Calculated results with some random noise added

At the approximate HSE06 level, germanium on the aluminum site next to lithium on the aluminum site (Ge$_{Al}$–Li$_{Al}$) in wurtzite aluminum nitride shows an E$_{bind}$ (Ge$_{Al}^{+}$ + Li$_{Al}^{0}$ → (Ge$_{Al}$-Li$_{Al}$)$^{+}$, positive if bound) of -0.2 eV.
According to approximate HSE06, interstitial cobalt (Co$_{i}$) diffusion in diamond-cubic silicon [Fd$\bar{3}$m, #227] (neutral, unpaired electrons: 1) has a migration barrier for 3D percolation of 0.2 eV.
According to approximate HSE06, nitrogen on the oxygen site next to silicon on the hafnium site (N$_{O}$–Si$_{Hf}$) in ferroelectric orthorhombic hafnia (remark: some electrons of N_O–Si_Hf(-3) may be the host's own; N_O–Si_Hf(-6) may not be converged; some electrons of N_O–Si_Hf(-6) may be the host's own) has a transition level ε(3-/6-) measured from the VBM of 5.19 eV.
At the approximate HSE06 level, nitrogen on the oxygen site next to nitrogen on the oxygen site (N$_{O}$–N$_{O}$) in theta-aluminum oxide shows an E$_{bind}$ (neutral pair from neutral constituents, positive if bound) of 2.07 eV.
According to approximate HSE06, manganese on the gallium site next to a vacant gallium site (Mn$_{Ga}$–Va$_{Ga}$) in wurtzite gallium(III) nitride [P6$_{3}$mc, #186] has a transition level ε(2+/+) measured from the VBM of 0.64 eV.